* (0 1 0) Ta₁₂ErHo₂Se₈S₁₆ surface in Cm: ML-DFT-r2SCAN r2SCAN-calculated chlorine adsorption energy ΔE_Cl -2.44 eV
* AgRu₄₇Ni₁₆ in Cm: ML-DFT-r2SCAN predicted electronic band gap 0.00 eV
* lead(II) oxide in Pbcm, F(O): ML-DFT-HSE06 (remark: further charges may be stable) (0/+) thermodynamic transition level above the valence band edge 2.97 eV
* WNbScC₃ in I4mm: ML-r2SCAN, quasi-harmonic to first order average linear CTE at 300 K (r2SCAN) 6.7 ×10⁻⁶ K⁻¹
* AgNbO₃/CaSn₀.₂₅Ti₀.₇₅O₃ on SrHfO₃(001): an ML model of a dielectric-dependent hybrid with spin–orbit coupling (remark: this method failed a lab check) valence band lineup (AgNbO₃ measured from CaSn₀.₂₅Ti₀.₇₅O₃) 0.86 eV
* V₂TiO₇ in Pa3̄, Si(Ti): an ML model of the study of a defect (r2SCAN, against HSE06's band edges) (remark: further charges may be stable) energy of formation of the defect with the Fermi energy at the gap centre, in the growth limit that favours it 0.59 eV
* PbMgLi₂O₄ in Pmn2₁: ML-DFT-r2SCAN (remark: without LO-TO splitting) highest-frequency Γ mode without LO–TO splitting 631 cm⁻¹
* cesium magnesium bromide in P6₃/mmc, Hᵢ, optimal growth conditions for forming the defect: ML-r2SCAN+rVV10 with HSE06 band edges (remark: further charges may be stable) defect formation enthalpy with the Fermi energy at midgap 2.44 eV
* RuAl (110) deposited on Si₂N₂O (010): ML-r2SCAN+rVV10 with HSE06 band edges electron injection barrier 4.14 eV
* MoO₅Se in P4/nmm: ML-r2SCAN+D4 bulk modulus 44.3 GPa
* C₂₆H₃₈N₆S₂ in P1̄: ML-r2SCAN+rVV10 elastic shear modulus 5.0 GPa
* amorphous W44Ta29Ti27: ML-DFT-r2SCAN (remark: a learned potential made the glass) ρ 14.18 g/cm³
* amorphous Al58Si35La7 oxide: ML-DFT-r2SCAN (remark: a learned potential made the glass) predicted Eg (with band tails) 4.26 eV
* amorphous SiO<sub>2</sub>–Li<sub>2</sub>O–La<sub>2</sub>O<sub>3</sub>–CaO (80.7 mol% SiO<sub>2</sub>, 8.5 mol% Li<sub>2</sub>O, 5.1 mol% La<sub>2</sub>O<sub>3</sub>, 5.7 mol% CaO): ML-DFT-r2SCAN (remark: a learned potential made the glass) dielectric constant κ (static) 6.55
* film of TiNi₂Ga on 6H-SiC (0001̄): ML-r2SCAN with HSE06 band edges (remark: this method failed a lab check) electron injection barrier 1.04 eV
* (101̄4) ScLaSb₂ surface in R3̄m: ML-DFT-r2SCAN WF 4.03 eV